Machine-learning estimates, not calculations

Within ML-r2SCAN+rVV10, a film of trigonal ZrTe₂(0001) on cubic ScAl₃(100) is found to have an interface separation energy of 0.85 J/m2.
Within ML-r2SCAN+rVV10, the Sc(0001)/Ga₂O₃(0001) (corundum type) interface (remark: this method failed a lab check: a work of adhesion's change between two substrates) is found to have a work of interfacial separation per unit area of 3.08 J/m2.
Within ML-r2SCAN+rVV10, a film of fluorite-type PrH₂(111) on trigonal Ta₂C(10-10) is found to have an interface separation energy of 2.95 J/m2.
Within ML-r2SCAN+rVV10, C2/c Pd5B2(201) on Pm-3m YAg(111) is found to have an interface separation energy of 3.53 J/m2.
Within ML-r2SCAN+rVV10, I-43m Ca4Al6O13(100) on Fm-3m BaS(100) is found to have an interface separation energy of 0.89 J/m2.
Within ML-r2SCAN+rVV10, a film of hexagonal Be(10-11) on cubic LaRh₂(100) is found to have an interface separation energy of 3.47 J/m2.
Within ML-r2SCAN+rVV10, Pd(001) on PtSi(011) (MnP structure) (remark: this method has passed no lab check, and failed one on pairs that react) is found to have a work of interfacial separation per unit area of 3.87 J/m2.
Within ML-r2SCAN+rVV10, P-6m2 MoC(10-10) on Fd-3m Ti2C(100) is found to have an interface separation energy of 4.55 J/m2.
Within ML-r2SCAN+rVV10, a film of cubic NaCl(100) on thortveitite-type Lu₂Si₂O₇(110) is found to have an interface separation energy of 0.56 J/m2.
Pm-3m TiIr3(110) on Fm-3m CaF2(110) was studied in ML-r2SCAN+rVV10 (remark: this method failed a lab check: work of separation), where its interface separation energy equals 1.22 J/m2.
Within ML-r2SCAN+rVV10, a film of hexagonal PdTe(0001) on hexagonal Sr(0001) is found to have an interface separation energy of 2.49 J/m2.
Within ML-r2SCAN+rVV10, Pnma Pt2Ge3(100) on I41/amd YPO4(100) (remark: this method failed a lab check: work of separation) is found to have an interface separation energy of 0.73 J/m2.
a film of cubic Ca(110) on hexagonal ZrNi₃(10-10) was studied in ML-r2SCAN+rVV10, where its interface separation energy equals 2.56 J/m2.
Within ML-r2SCAN+rVV10, a film of Chevrel-phase Mo₃Te₄(01-12) on tetragonal YB₄(100) is found to have an interface separation energy of 1.03 J/m2.
a film of orthorhombic BaAg₂(011) on orthorhombic TiSi(210) was studied in ML-r2SCAN+rVV10, where its interface separation energy equals 1.4 J/m2.
Within ML-r2SCAN+rVV10, Pm-3m HoRh(110) on F-43m GaAs(100) (remark: this method failed a lab check: work of separation) is found to have an interface separation energy of 2.29 J/m2.